Estimated by a model fitted to DFT

{"formula": "monoclinic HfO2", "sg": "P21/c", "case": "Zr on Hf's site next to interstitial vanadium (V, which isn't a vacancy)", "xc": "ML-estimated hybrid DFT (HSE06)", "Eb (Zr(Hf)^{0} + vanadium(i)^{0} → (Zr(Hf)–vanadium(i))^{0}, positive means attraction) [eV]": 0.12}
{"formula": "baddeleyite (ZrO2)", "case": "complex of Hf in place of one Zr atom and a Mn atom occupying a Zr site", "xc": "estimated HSE06", "binding energy for E_F pinned at mid-gap [eV]": 0.01}
{"formula": "α-Ge", "case": "Cl in place of one Ge atom paired with P in place of one Ge atom", "xc": "surrogate HSE06", "binding energy (attraction positive) for Cl_Ge(+1) + P_Ge(+1) → Cl_Ge–P_Ge(+2) [eV]": 0.77}
{"formula": "litharge-type SnO", "case": "extra, interstitial H atom beside substitutional La on the Sn sublattice", "xc": "surrogate HSE06", "binding energy for E_F pinned at the conduction band's bottom [eV]": 0.61}
{"formula": "hexagonal La2O3", "case": "C_La-Cr_i pair", "xc": "surrogate HSE06", "pair binding energy at total charge +2 [eV]": 1.36}
{"formula": "α-quartz SiO2", "case": "As_O-O_i pair", "xc": "estimated HSE06", "binding energy (positive if they attract) (Fermi level at mid-gap) [eV]": 3.85}
{"formula": "NiSi", "case": "Y_Si-V_Si pair, orthorhombic", "xc": "surrogate r2SCAN", "migration energy [eV]": 2.12}
{"formula": "InGaZnO4", "sg": "P2/m", "case": "Be on Zn's site next to Sc on Zn's site, an ordered alloy", "xc": "ML-estimated HSE06", "binding energy (positive if they attract) (Be_Zn(0) + Sc_Zn(+1) → Be_Zn–Sc_Zn(+1)) [eV]": 0.14}